Estimates, from a fitted model

Columns: ML-estimated formation enthalpy [eV/at.]; ML-estimated volume per atom [Å³]
CoPu is -0.24 17.10
U₀.₂₅Yb₀.₇₅Si₂Rh₂ is -1.0 16.09
TlPaGe₃O₉ is -2.3 15.60
FeAc₃Cl₁₁ is -2.4 26.9
PdThCa₂O₆ is -2.8 13.06
strontium plutonate (SrPuO₃) is -3.4 15.48
UAg2O4 is -2.0 14.49
U2GeH4O10 is -2.2 12.77
Pb₆UO₉ is -1.7 18.45
Ti₂ThSe₆ is -1.4 23.7
UNaCs₂Br₆ is -2.0 37.2
PbUO₄ is -2.7 15.38
ThO₃ is -3.2 13.57
ThKAsO₅ is -2.7 15.93
Mo₃USrO₁₃ is -2.5 15.48
IrU₅ is -0.20 20.9
Y₂.₉₉Th₀.₀₁Fe₅O₁₂ is -2.6 11.85
NpSn is -0.42 26.7
Np2Si is -0.31 20.6
Th2O3 is -3.7 15.88
ThTiO4 is -3.7 13.19
CaPuO3 (Pnma) is -3.5 14.30
uranium dialuminide (UAl₂) is -0.31 19.94
Pd₆Np₂Mg₉Ce₃ is -0.52 21.9